Machine-learning estimates (not simulated directly)

With ML-r2SCAN+rVV10, we obtain for Cu₂Ag₂AsP₂O₉F₅ (space group P3) an E_f of -1.69 eV per atom.